{"formula": "NiZnSi2O6", "sg": "C2/c", "xc": "ML-DFT-r2SCAN", "phonon free energy Fph(200 K) [meV atom⁻¹]": 80.2}